Estimates from a network trained on simulations for known or invented materials (not calculations)

formula; space group; system; functional; remark; result
KPd3Sn3; Pmmn; (001) surface; ML-RPBE; -; ΔE_ads(CO) at the RPBE level -0.35 eV
B₂Rh₆Sb₅(101̄0); P6̄2m; -; ML-r²SCAN; -; E_vac − EF 4.68 eV
amorphous As71Mg29 oxide; -; -; ML-r²SCAN; a learned potential made the glass; predicted gap with tail states 3.28 eV
MnSe; P6₃mc; Seᵢ, under the most favorable growth conditions for the defect; ML-r2SCAN with HSE06 band edges; further charges may be stable; defect formation energy E^f for a mid-gap Fermi level 1.49 eV
Pd(111) on LaPO₄(001) (monazite type); -; -; ML-r2SCAN+rVV10 with HSE06 band edges; -; Schottky barrier Φn 3.96 eV
Cr₈F₄₈Mo₇Ti(112̄3); R3̄; from the bulk band edges; ML-r2SCAN+U; -; valence band maximum below the vacuum level 6.44 eV
Cu₂Na₄Pt₃S₈; Fmmm; temp. 300 K; ML-r2SCAN+rVV10; -; lattice contribution to thermal conductivity in the isotopically pure limit 1.83 W m-1 K-1
Mg₂N₆ScU₃; C2/m; -; ML-r²SCAN; -; ΔEf -1.54 eV atom⁻¹
Al₆O₁₀; P1̄; -; ML-HSE; -; ε∞ 2.89
Bi₇O₁₈Ta₃; P1; W_Ta; ML-r2SCAN with HSE06 band edges; further charges may be stable; (+/0) CTL above the VBM 2.78 eV
IrO2 on 4H-SiC(0001); -; -; ML-r²SCAN; -; energy per unit interface area -3.84 J/m2
monolayer WSi₂N₄/Pt₃Sn(111) interface; -; -; ML-r2SCAN+rVV10; -; rigid work of separation 0.48 J/m2
Nb₉Pd₁₀Sn₅Ta₁₂Ti₁₂; R3; -; ML-r²SCAN; -; plasma energy 1.99 eV
As₅Co₅Ta₄; Pbca; -; ML-HSE; -; predicted E_gap 0.39 eV
MoNb on amorphous HfO2; -; -; ML-r²SCAN; a learned potential made the glass; unrelaxed work of adhesion 2.83 J/m2
Ca3PdSi3; Cmcm; -; ML-r²SCAN; -; modulus of rigidity (G) 43.2 GPa
Al₃Co(001); Pnma; -; ML-r²SCAN; -; E_vac − EF 4.12 eV
film of rutile-type IrO₂(100) on face-centered cubic Pd(100); -; -; ML-r2SCAN+rVV10; this method failed a lab check; work of interfacial separation 2.58 J/m2
Hf₃InN₂(101̄0); P6₃/mmc; -; an ML model of the study of adsorption in HSE06+D4 (starting from r2SCAN's structures); -; ΔE_ads of H (HSE06-D4) -0.81 eV
amorphous As58La25Mg17 oxynitride with 34% N; -; -; ML-r²SCAN; a learned potential made the glass; formation energy per atom (ΔEf) -1.95 eV atom⁻¹
Ga₃Ni₇; P1̄; -; ML-r²SCAN; -; plasma energy 3.34 eV
Mn₂O₉Te₃; P2₁2₁2₁; -; ML-HSE; -; predicted E_gap 2.81 eV
FeV₃; Pm3̄m; -; ML-r²SCAN; -; αV/3 at 300 K 8.1 ppm/°C
VAu2 on AlP(001); -; -; ML-r2SCAN with HSE06 band edges; this method failed a lab check; Schottky barrier Φn 0.82 eV
Au₃Ce₃Rh₇Te₃; Pmmn; -; ML-r²SCAN; -; plasma energy 2.13 eV
GeI₄O₁₂; P1̄; -; ML-HSE; -; ε∞ 3.94
TlGa3O6; P-1; (010) surface; ML-r²SCAN; -; surface formation energy 0.68 J/m2
IrNiSn; Pmn2₁; -; ML-r²SCAN; -; compression modulus 185 GPa
Ga₀.₅Al₀.₅N/In₀.₂₅Al₀.₁₂₅Ga₀.₆₂₅N heterojunction, strained to Al₀.₅Ga₀.₅N (101̄0); -; -; ML-HSE06 + SOC; this method failed a lab check; Ec(second layer) - Ec(first layer) -1.04 eV
CaOSZn; Cmcm; -; ML-r²SCAN; -; ε_elec from r2SCAN 4.65
VPO4; Cmcm; (010) surface; ML-r²SCAN; -; valence band maximum below the vacuum level 6.76 eV
Pd(001) on MgO(110) (rock salt type); -; -; ML-r2SCAN+rVV10 with HSE06 band edges; -; Schottky barrier Φn 3.63 eV